Properties predicted by machine learning for materials that may not exist (not first-principles results)

According to ML-r²SCAN+U+rVV10, Al2TeO6 (#166) has a bulk modulus of 228 GPa.

At the ML model of a dielectric-dependent hybrid + spin-orbit coupling level, YInO3/LaScxY1−xO3 (x = 0.5), (001) orientation, at the in-plane lattice constant of SrZr0.25Sn0.75O3 (remark: this method failed a lab check) shows an electron barrier from the first layer into the second of 1.69 eV.

According to ML-r2SCAN, WV2Sb2 (#63) has a predicted band gap of 0.00 eV.

At the ML-HSE06 level, amorphous As93La7 oxynitride with 29% N (remark: a learned potential made the glass) shows a predicted gap with tail states of 3.33 eV.

At the ML-r²SCAN+rVV10 level, amorphous SiBaPbOx (Si:Ba:Pb = 39:39:22) (remark: a learned potential made the glass) shows a formation energy of -2.82 eV/atom.

At the ML-r2SCAN level, Al4AuPd3Hf2 (#115) shows an energy of formation of -0.69 eV/atom.

At the ML-r²SCAN+rVV10 level, ThSe3 in bilayer form (remark: this method failed a lab check) shows a work of separation of 0.277 J/m².

At the ML-HSE06 + spin-orbit coupling level, In0.6875Ga0.3125As0.5625Sb0.4375/InxGa1−xAs (x = 0.1875), (001) orientation, at the in-plane lattice constant of InP (remark: this method failed a lab check) shows a hole barrier from the first layer into the second of 0.46 eV.

According to ML-r²SCAN+rVV10, Ga2Tl2As2H4O3 (#12) has a hole mass of 0.72 m_e.

At the ML-r²SCAN+rVV10 level, Cu(111) (Fm-3m) deposited on Ca2PI(0001) (R-3m) (remark: this method failed a lab check) shows a work of separation of 0.40 J/m².

According to ML-r²SCAN+rVV10, the (101) face of Mg5Fe6Ti (#71) has a work function of 3.64 eV.

According to ML-r2SCAN, GaBiCaS4 (#74) has an energy of formation of -1.07 eV/atom.